Properties predicted by machine learning for real and hypothetical materials (not first-principles results):

- AgCd₂AlSe₄ (silver cadmium aluminum selenide) (I4̄2m): ML-DFT (r2SCAN) isotopically pure average lattice thermal conductivity at 300 K (r2SCAN, BTE) 1.6 W m⁻¹ K⁻¹
- AgCd2AlS4 (P4/mmm), at 300 K: ML-DFT (r2SCAN) isotope-pure lattice thermal conductivity (LTC) 1.4 W m⁻¹ K⁻¹
- SrCaAl12O8N8 (C2), temperature: 300: ML-DFT (r2SCAN) isotopically pure average lattice thermal conductivity at 300 K (r2SCAN, BTE) 11 W m⁻¹ K⁻¹
- B₃O₆Sb (Cmc2₁): ML-DFT (r2SCAN) isotopically pure average lattice thermal conductivity at 300 K (r2SCAN, BTE) 4 W m⁻¹ K⁻¹
- Ba₅N₆Si₂ (P1̄), at 300 kelvin: ML-DFT (r2SCAN) isotope-pure lattice thermal conductivity (LTC) 1.2 W m⁻¹ K⁻¹
- Nd10S19 (P42/n), temperature: 300: ML-r2SCAN+rVV10 isotopically pure average lattice thermal conductivity at 300 K (r2SCAN, BTE) 2.8 W m⁻¹ K⁻¹
- Gd₄LaO₉Se (P1̄): ML-r2SCAN+rVV10 isotopically pure average lattice thermal conductivity at 300 K (r2SCAN, BTE) 3.2 W m⁻¹ K⁻¹
- Mg₃Al₂Se₆ (magnesium aluminum selenide) (R3): ML-r2SCAN+rVV10 isotopically pure average lattice thermal conductivity at 300 K (r2SCAN, BTE) 5 W m⁻¹ K⁻¹